| Formula | Space group | Theory | Estimated minimum direct energy gap [eV] |
|---|---|---|---|
| CuSO₄ (cupric sulfate) | P-1 | ML-hybrid DFT (HSE06) | 3.90 |